Machine-learning estimates, not calculations

* SrRuO₃ (010)/K (100): estimated r²SCAN+rVV10 work of separation 1.98 J m⁻²
* GaPO₄ (10-10)/FeP₂ (010): estimated r²SCAN+rVV10 work of separation 0.75 J m⁻²
* Ta₃B₂ (111)/Sc₂Te₃ (001): estimated r²SCAN+rVV10 (remark: this method failed a lab check: work of separation) work of separation 1.67 J m⁻²
* Ti₂AlN (10-10)/Ta (100): estimated r²SCAN+rVV10 work of separation 2.53 J m⁻²
* hexagonal GaN (10-10)/GaF₃ (01-12): estimated r²SCAN+rVV10 work of separation 1.06 J m⁻²
* SiC₂N₄ (110)/MnF₂ (100): estimated r²SCAN+rVV10 work of separation 0.47 J m⁻²
* Cmcm ZrSi(010) on R-3 La4Ti3O12(10-14): estimated r²SCAN+rVV10 (remark: this method failed a lab check: work of separation) work of separation 1.17 J m⁻²
* ThN (100)/Al (100): estimated r²SCAN+rVV10 work of separation 1.96 J m⁻²
* Ca (100)/trigonal La₂O₃ (0001): estimated r²SCAN+rVV10 (remark: this method failed a lab check: work of separation) work of separation 1 J m⁻²
* Ta (110)/ThP (100): estimated r²SCAN+rVV10 work of separation 2.74 J m⁻²
* YSi (010)/Ca (110): estimated r²SCAN+rVV10 work of separation 1.33 J m⁻²
* MgBr₂ (0001)/Bi₂Te₂Se (0001): estimated r²SCAN+rVV10 work of separation 0.19 J m⁻²
* Ca₃WO₆ (001)/Na₃OCl (100): estimated r²SCAN+rVV10 work of separation 1.15 J m⁻²
* LaMg₃ (111)/TiRe (111): estimated r²SCAN+rVV10 work of separation 3.34 J m⁻²
* PdGa (111)/FeAs₂ (001): estimated r²SCAN+rVV10 (remark: this method failed a lab check: work of separation) work of separation 2.52 J m⁻²
* ZrRu (110)/Nb₃Se₄ (10-10): estimated r²SCAN+rVV10 work of separation 1.95 J m⁻²
* Cu₃Al (100)/PdSb₂ (111): estimated r²SCAN+rVV10 work of separation 2.33 J m⁻²
* Pm-3m FeCo(110) on Cmcm BaPd(010): estimated r²SCAN+rVV10 work of separation 1.53 J m⁻²
* Li (110)/Y₃Ge₅ (001): estimated r²SCAN+rVV10 work of separation 1.95 J m⁻²
* VRh₃ (100)/CdF₂ (110): estimated r²SCAN+rVV10 (remark: this method failed a lab check: work of separation) work of separation 1.99 J m⁻²
* MgCu₂ (110)/Li (110): estimated r²SCAN+rVV10 work of separation 2.07 J m⁻²
* PtCoO₂ (0001)/Pd (110): estimated r²SCAN+rVV10 work of separation 4.43 J m⁻²
* P4/mmm TiAl(101) on Pm-3n V3Sn(100): estimated r²SCAN+rVV10 work of separation 3.58 J m⁻²
* Hf₃Te₂ (001)/CaTiO₃ (001): estimated r²SCAN+rVV10 (remark: this method failed a lab check: work of separation) work of separation 0.37 J m⁻²